Surrogate-model predictions

Crystal	Space group	System	Functional	Remark	Result
quartz (SiO2)	No. 154	complex of a F-for-O substitution and a Na interstitial defect	surrogate DFT-HSE06	shallow levels aren't counted	transition level above valence band (+2/0) 3.79 eV
C	Fd-3m	Ni migration by the interstitial mechanism, diamond-cubic, charge +2	ML-predicted DFT-HSE06	-	migration barrier 1.13 eV
theta-Al2O3	-	complex of a Hf-for-Al substitution and a vanadium interstitial defect	estimated DFT-HSE06	shallow levels aren't counted	transition level above valence band (+2/+1) 4.11 eV
anatase TiO2	No. 141	complex of a C-for-O substitution and a F interstitial defect	ML-predicted DFT-HSE06	shallow levels aren't counted	transition level above valence band (+3/+1) 3.16 eV
w-AlN	-	complex of a Br-for-N substitution and an In-for-Al substitution	estimated DFT-HSE06	-	binding energy (positive if they attract) (Br_N(+2) + In_Al(0) → Br_N–In_Al(+2)) -0.01 eV
m-HfO2	-	complex of a Ca-for-Hf substitution and a Li-for-Hf substitution	ML-estimated DFT-HSE06	shallow levels aren't counted	transition level above valence band (-1/-2) 1.58 eV
zincblende Si0.5Ge0.5	-	complex of an Ag-for-Ge substitution and a missing Si atom, ordered alloy	ML-estimated DFT-HSE06	shallow levels aren't counted	transition level above valence band (0/-1) 0.33 eV
SiC	P63mc	W migration by the interstitial mechanism, 4H, charge +1	surrogate DFT-r2SCAN	-	migration barrier 2.4 eV
ordered Hf0.5Zr0.5O2	No. 7	complex of a La-for-Hf substitution and a Li-for-Hf substitution, ordered alloy	ML-estimated DFT-HSE06	-	binding energy (positive if they attract) (between neutral defects) 1.37 eV
tetragonal SnO	No. 129	Hf_i diffusion, 2+ charge state	surrogate DFT-r2SCAN	-	migration barrier 1.24 eV
zincblende ZnS	No. 216	complex of a Sn-for-Zn substitution and a missing Zn atom	ML-predicted DFT-HSE06	shallow levels aren't counted	transition level above valence band (0/-2) 2.73 eV
indium gallium zinc oxide InGaZnO4	No. 10	complex of an Ag-for-Zn substitution and a K-for-Zn substitution, ordered alloy	surrogate DFT-HSE06	-	binding energy (positive if they attract) (Ag_Zn(-1) + K_Zn(-1) → Ag_Zn–K_Zn(-2)) -0.27 eV
c-Si	-	complex of As on a lattice site and Ta on a lattice site	ML-DFT-HSE06	-	binding energy (positive if they attract) (As_Si(+1) + Ta_Si(0) → As_Si–Ta_Si(+1)) 0.3 eV
BN	No. 216	complex of an Al-for-B substitution and a Cu interstitial defect	ML-predicted DFT-HSE06	shallow levels aren't counted	transition level above valence band (+1/-1) 4.64 eV
wurtzite GaN	P63mc	interstitial Ni next to interstitial vanadium (V, which isn't a vacancy)	ML-estimated DFT-HSE06	-	binding energy (positive if they attract) (Fermi level at the valence band's top) -2.14 eV
periclase (MgO)	-	complex of a Sc-for-Mg substitution and a H interstitial defect	estimated DFT-HSE06	-	binding energy (positive if they attract) (Sc_Mg(+1) + H_i(+1) → Sc_Mg–H_i(+2)) -0.45 eV
sinoite (Si2N2O)	-	complex of an Y-for-Si substitution and a H interstitial defect	surrogate DFT-HSE06	shallow levels aren't counted	transition level above valence band (0/-2) 4.87 eV
bixbyite Sc2O3	No. 206	Cu_i diffusion, 2+ charge state	ML-predicted DFT-HSE06	-	migration barrier 1.1 eV
2H-WSe2	P63/mmc	Ni on W's site next to interstitial Cl	ML-predicted DFT-HSE06	-	binding energy (positive if they attract) (Ni_W(0) + Cl_i(+1) → Ni_W–Cl_i(+1)) 0.54 eV
beta-Ga2O3	C2/m	Sr on Ga's site next to interstitial vanadium (V, which isn't a vacancy)	ML-DFT-HSE06	-	binding energy (positive if they attract) (Fermi level at the conduction band's bottom) 0.43 eV
2H-MoS2	P63/mmc	F on S's site next to Te on S's site	ML-estimated DFT-HSE06	-	binding energy (positive if they attract) (F_S(-1) + Te_S(0) → F_S–Te_S(-1)) 0.44 eV
bixbyite In2O3	No. 206	complex of a Ti-for-In substitution and a Li interstitial defect	estimated DFT-HSE06	-	binding energy (positive if they attract) (Fermi level at mid-gap) -0.24 eV
hexagonal La2O3	P-3m1	Ba on La's site next to Fe on La's site	ML-estimated DFT-HSE06	-	binding energy (positive if they attract) (Ba_La(-1) + Fe_La(0) → Ba_La–Fe_La(-1)) 0.22 eV
cubic InP	No. 216	complex of a C-for-P substitution and a F interstitial defect	ML-estimated DFT-HSE06	-	binding energy (positive if they attract) (C_P(-1) + F_i(-1) → C_P–F_i(-2)) -0.25 eV